Surrogate-model predictions

{"compound": "beryllium (0001)–rock salt-structured niobium nitride (001) interface", "method": "estimated r2SCAN+rVV10", "remark": "this method has passed no lab check, and failed one on pairs that react", "W_sep [J/m^2]": 2.09}
{"compound": "TiW (111) [bcc (111)]/NbIr (100)", "method": "estimated r2SCAN+rVV10", "W_sep [J/m^2]": 5.88}
{"compound": "Ca3BN3 (110)/sodium bismuthate (0001)", "method": "estimated r2SCAN+rVV10", "W_sep [J/m^2]": 1.26}
{"compound": "Nb(110) on TiSi2(010) (C49 structure)", "method": "estimated r2SCAN+rVV10", "remark": "this method has passed no lab check, and failed one on pairs that react", "W_sep [J/m^2]": 4.03}
{"compound": "nickel monoaluminide (110)/TmMg (100)", "method": "estimated r2SCAN+rVV10", "W_sep [J/m^2]": 2.84}
{"compound": "P4/mmm PdHg(101) on P63/mmc Re(0001)", "method": "estimated r2SCAN+rVV10", "W_sep [J/m^2]": 3.19}
{"compound": "Pm-3m FeNi3(110) on P6/mmm NbAu2(10-11)", "method": "estimated r2SCAN+rVV10", "W_sep [J/m^2]": 3.94}
{"compound": "hexagonal niobium nitride (10-12)/LaAsTe (001)", "method": "estimated r2SCAN+rVV10", "remark": "this method failed a lab check: work of separation", "W_sep [J/m^2]": 2.14}